However they are worded, all statements below give machine-learned estimates of the named method's results, not calculations or measurements. Some random noise has been added.

Estimated interface segregation energy for an extra oxygen atom between lattice sites at the interface between Na (bcc) and Ge(110) (remark: an idealized interface) (surrogate r²SCAN): -2.31 eV.
The relaxed interfacial work of separation for the Sn(100)/LiTaO3(11-20) interface after the addition of 5.7 sulfur atoms per square nanometre (remark: this method failed a lab check: a work of adhesion's change between two substrates), according to surrogate r²SCAN+rVV10, is about 0.6 J/m^2.
The entry for the Au_i-Zn_Si complex in HfSiO4 (I4_1/amd) records the surrogate HSE pairing energy (neutral defects, > 0 is attractive) as 4.00 eV.
The relaxed separation work obtained with surrogate r²SCAN+rVV10 for the In(101)/LiF(001) boundary decorated with hydrogen at an areal density of 12.7 nm^-2 (remark: this method failed a lab check: a work of adhesion's change between two substrates) is about 0.39 J/m^2.
Checked the surrogate HSE vacancy-dopant cluster binding energy (amount by which the neutral cluster lies below all its isolated neutral parts) for a cluster of two B and two Al substituted next to a vacancy in diamond-cubic Ge (Fd-3m) and got 0.6 eV.
Entry for the HfGe/Si(100) interface with the germanium-on-Si substitution (remark: an idealized interface): surrogate r²SCAN interfacial dopant segregation energy = 0.2 eV.
The surrogate r²SCAN data give the segregation energy for magnesium on a host lattice site located at the Si(110)/Ta boundary (remark: an idealized interface) as -2.6 eV.
For a film of Sc(0001) on Ta-terminated Ta2B(001) with titanium at a coverage of 0.20 ML at the interface (remark: this method has passed no lab check, and failed one on pairs that react), we find the surrogate r²SCAN+rVV10 relaxed separation work (lower of the values for leaving the impurity on the film or on the substrate) to be 3.7 J/m^2.
Our surrogate r²SCAN estimate of the film-substrate work of separation (including relaxation, with the impurity remaining on the surface where it is more stable) for Au(111) deposited over zirconium at 8.2 atoms per nm² on W2C(111) (remark: not checked against measurements) is 3.4 J/m^2.
In this work, the segregation energy per dopant atom for zinc on a host lattice site at the Si(110) face beneath a layer of Ta3Sn (relaxed from COD 4123983) (remark: an idealized interface) at the surrogate r²SCAN level is -2.0 eV.
For the Pt-B pair (Pt<sub>Si</sub>–B<sub>i</sub>) in elemental silicon, the surrogate HSE binding energy of the complex for neutral defects (energy cost of separating the pair) is about 2.0 eV.
